ML-hybrid DFT (HSE06) gives the (210) surface of Mg3B2N4 (space group P42/n) (from the bulk band edges) an ionization energy of 5.4 eV.

ML-hybrid DFT (HSE06) predicts that the (100) surface of Ta9NbO25 (space group I-4) (from the bulk band edges) has an ionization energy of 8.3 eV.

ML-DFT (r2SCAN) gives a (100) slab of monoclinic O2ScTeY (space group P2_1/m) (from the bulk band edges) an ionization energy of 5.0 eV.

ML-DFT (r2SCAN) gives a (30-1) slab of monoclinic In5S12Sc3 (space group P2_1/m) (from the bulk band edges) an ionization energy of 6.5 eV.

ML-DFT (r2SCAN) predicts that a (211) slab of orthorhombic Ga4In3LuO12 (space group Ima2) (from the bulk band edges) has an ionization energy of 7.1 eV.

ML-hybrid DFT (HSE06) predicts that a (110) slab of orthorhombic GaN2Sc (space group Pmc2_1) (from the bulk band edges) has an ionization energy of 5.1 eV.

ML-DFT (r2SCAN) predicts that the (001) surface of NaLaO2 (space group C2/c) (from the bulk band edges) has an ionization energy of 4.3 eV.

ML-DFT (r2SCAN) predicts that the (100) surface of Cu8Ti15SiO40 (space group P1) (from the bulk band edges) has an ionization energy of 6.6 eV.

ML-DFT (r2SCAN) gives a (0001) slab of trigonal BaCa2H6 (space group P-3m1) (from the bulk band edges) an ionization energy of 3.6 eV.

ML-r²SCAN+rVV10 gives a (011) slab of orthorhombic LuS3Tl (space group Pnma) (from the bulk band edges) an ionization energy of 5.9 eV.

ML-hybrid DFT (HSE06) gives a (10-1) slab of triclinic CoMgO8V2Zn (space group P-1) (from the bulk band edges) an ionization energy of 7.9 eV.

ML-DFT (r2SCAN) gives a (10-12) slab of trigonal As6Ba5Mg10P4 (space group P-3m1) (from the bulk band edges) an ionization energy of 3.8 eV.